# ML estimates for possibly hypothetical materials

trigonal Y$_{21}$Ni$_{48}$Ru$_2$Rh$_2$ (No. 162) by ML-DFT (r2SCAN) -> first (lowest) plasmon energy 11.3 eV
Ca2AgAu3Sn4 (P-4m2) by ML-DFT (r2SCAN) -> first (lowest) plasmon energy 11.8 eV
Ca2CuAuP2 (P-6m2) by ML-DFT (r2SCAN) -> first (lowest) plasmon energy 13.4 eV
rhombohedral Sc$_4$Ag$_3$In (No. 166) by ML-DFT (r2SCAN) -> first (lowest) plasmon energy 11.7 eV
hexagonal Y$_4$Sc$_2$Al$_6$Ga$_3$Ge$_6$ (No. 189) by ML-DFT (r2SCAN) -> first (lowest) plasmon energy 15.4 eV
hexagonal BaAl$_2$ (No. 191) by ML-DFT (r2SCAN) -> first (lowest) plasmon energy 10.1 eV
orthorhombic InMg$_3$Ir$_2$ (No. 26) by ML-DFT (r2SCAN) -> first (lowest) plasmon energy 14.4 eV
tetragonal TiNiCu (No. 107) by ML-DFT (r2SCAN) -> first (lowest) plasmon energy 13.5 eV
tetragonal MgN$_4$P$_3$ (No. 123) by ML-DFT (r2SCAN) -> first (lowest) plasmon energy 2.4 eV
YNiZr4 (Fddd) by ML-DFT (r2SCAN) -> first (lowest) plasmon energy 15.3 eV
orthorhombic HfZr$_6$Cu$_3$Sn$_6$ (No. 63) by ML-DFT (r2SCAN) -> first (lowest) plasmon energy 15.9 eV
tetragonal W4Rh4Dy (P42/nmc) by ML-DFT (r2SCAN) -> first (lowest) plasmon energy 13.7 eV
tetragonal CrSiPt$_2$ (No. 123) by ML-DFT (r2SCAN) -> first (lowest) plasmon energy 19.4 eV
hexagonal As$_3$IrAu$_2$Sn$_3$ (No. 189) by ML-DFT (r2SCAN) -> first (lowest) plasmon energy 15.4 eV
orthorhombic Ti$_2$IrZn$_5$ (No. 55) by ML-DFT (r2SCAN) -> first (lowest) plasmon energy 14.7 eV
orthorhombic ScNiAl (No. 62) by ML-DFT (r2SCAN) -> first (lowest) plasmon energy 15.3 eV